Approximate values from a learned model (not simulated directly)

AgAlCdCu (P4mm) / ML-r²SCAN / bulk elastic modulus 103 GPa